Predictions of a model fitted to DFT for possibly hypothetical materials.

Q: What does ML-r2SCAN+rVV10 give for the (11-1) surface of In3AsSe6 (space group P-1)?
A: The surface energy σ is 0.3 J m⁻².

Q: What does ML-r2SCAN give for Zn2HgSiTe4(001) (space group I-42m)?
A: The surface energy σ is 0.3 J m⁻².

Q: What does ML-r2SCAN give for Lu2WO6(010) (space group C2/c)?
A: The surface energy σ is 1.0 J m⁻².

Q: What does ML-r2SCAN give for Sc4P3(100) (space group I-43d)?
A: The surface energy σ is 1.3 J m⁻².

Task: estimate the ML-r2SCAN result for CsK2AuO2(101) (space group Pnma).
Answer: surface energy σ 0.3 J m⁻²

Q: What does ML-RPBE give for the (11-1) surface of Hf2Ta2In5Te7Pt (space group Cm)?
A: The surface energy σ is 0.2 J m⁻².

Task: estimate the ML-r2SCAN+rVV10 result for Cs4Cr2O5(110) (space group P21/m).
Answer: surface energy σ 0.3 J m⁻²

Q: What does ML-r2SCAN+rVV10 give for GdNi(111) (space group Fm-3m)?
A: The surface energy σ is 1.3 J m⁻².

Task: estimate the ML-r2SCAN result for Ru2PtGa4(101) (space group I4/mmm).
Answer: surface energy σ 1.4 J m⁻²

Task: estimate the ML-r2SCAN result for the (010) surface of Ca12CdZn23O36 (space group Cm).
Answer: surface energy σ 1.1 J m⁻²

Task: estimate the ML-r2SCAN result for FeAgO3(210) (space group Pnma).
Answer: surface energy σ 0.9 J m⁻²

Task: estimate the ML-r2SCAN result for the (100) surface of ZrPdCuZn (space group F-43m).
Answer: surface energy σ 1.8 J m⁻²